Task: estimate the ML-HSE06 result for monoclinic ThAu2MgSe4 (C2/c, monoclinic).
Answer: estimated energy band gap 2.26 eV

Task: estimate the ML-HSE06 result for K3CrNb4(NO4)8 (P1).
Answer: estimated energy band gap 3.60 eV

Task: estimate the ML-HSE06 result for trigonal Sr3Se2Cu2P4 (P-3m1, trigonal).
Answer: estimated energy band gap 0.04 eV

Task: estimate the ML-evGW0 result for triclinic C16H19IO3S (P-1, triclinic).
Answer: estimated energy band gap 6.14 eV